crystal & space group & case & method & remark & result \\
\hline
BaMn2VP2O14 & P21 & - & ML-r2SCAN+U and HSE06 & - & static k value 12.2 \\
cubic SrLa$_{31}$ & Pm-3m & - & ML-r2SCAN & without LO-TO splitting & maximum zone-center phonon frequency (no LO-TO splitting) 123 cm⁻¹ \\
orthorhombic YWC$_2$ & Pnma & - & ML-PBEsol & - & bulk elastic modulus 223 GPa \\
tetragonal Sc$_5$SiTe$_4$ & I4/m & neutral vacancy on the tellurium sublattice, Te-rich growth conditions & ML-r2SCAN & - & E$_{form}$ 3.65 eV \\
tetragonal ScWN$_3$ & P4/m & - & ML-HSEsol & - & formation energy -0.97 eV per atom \\
(10-10) trigonal Ba$_3$Ti$_3$O$_6$(BO$_3$)$_2$ surface & P31m & - & ML-r2SCAN & - & E$_{surf}$ 1.05 J/m² \\
tetragonal Zr$_3$Sc$_3$CoPdRh & I-4m2 & - & ML-r2SCAN & - & formation energy -0.46 eV per atom \\
triclinic Be$_3$Si$_3$B$_7$Te$_3$N$_{13}$ & P-1 & - & ML-r2SCAN & - & modulus of rigidity 57 GPa \\